Surrogate-model predictions for materials that may not exist:

the Ba3CuOs2O9(111) surface (C2/m, #12) was studied in ML-RPBE, where its adsorption energy of N by RPBE equals 1.1 eV.

the ErCuIn(0001) surface (P-62m, #189) was studied in ML-RPBE, where its adsorption energy of N by RPBE equals -1.6 eV.

Within ML-r²SCAN, the (101) surface plane of CuO (cupric oxide) (I4cm, #108) is found to have an adsorption energy of OH by r2SCAN of 0.4 eV.

The (001) surface of Zr5N2 (C2/m) was studied in ML-RPBE, where its adsorption energy of H by RPBE equals -1.2 eV.

Within an ML model of the study of adsorption in HSE06+D4 (starting from r²SCAN's structures), the CaThV4ZnSnO16(01-1) surface (P-1, #2) is found to have an adsorption energy of OH by HSE06+D4 of 1.8 eV.

the Ca3MgPt8(0001) surface (R3m, #160) was studied in ML-RPBE, where its adsorption energy of O by RPBE equals 0.1 eV.

The (100) surface of Fe5Ga2Ir (I4/mmm) was studied in ML-RPBE, where its adsorption energy of O by RPBE equals -0.5 eV.

Within an ML model of the study of adsorption in HSE06 (starting from r²SCAN's structures), the HfTi2C3(10-12) surface (P-3m1, #164) is found to have an adsorption energy of CO by HSE06 of -1.3 eV.